Machine-learning estimates for possibly hypothetical materials.

## largely disordered AlZn/a-Al$_{2}$O$_{3}$ interface
ML-r2SCAN results
remark: a learned potential made the glass; this method failed a lab check
EWF: 3.7 eV

## orthorhombic O$_{7}$Sb$_{2}$Sr$_{2}$ (space group Imma)
ML-HSE06 results
ε$_{∞}$: 3.5

## monolayer PtTe2 on ZrSiS
ML-r2SCAN+rVV10 with HSE06 band edges results
remark: this method failed a lab check
φ$_{Bn}$: 0.8 eV

## tetragonal BaFKTe (space group P4/nmm), missing K atom, at the allowed chemical potentials that minimize its formation energy
ML-r2SCAN+rVV10 with HSE06 band edges results
remark: further charges may be stable
formation energy with the Fermi level at midgap: 0.1 eV

## orthorhombic BaSe$_{3}$Te (space group Pnma), (1 0 4)-oriented surface, from the bulk band edges
ML-r2SCAN+rVV10 results
valence band maximum below the vacuum level: 5.0 eV

## amorphous Zr38P36Ni26 oxide
ML-r2SCAN results
remark: a learned potential made the glass
low-frequency dielectric constant: 11

## SmHo2Sc3In3 (space group P3m1)
ML-PBEsol results
modulus of elasticity in shear: 35 GPa

## Fm-3m ScSe(100) on Pnma Sr2Ge(001)
ML-r2SCAN+rVV10 with HSE06 band edges results
remark: this method failed a lab check
φ$_{Bn}$: 0.5 eV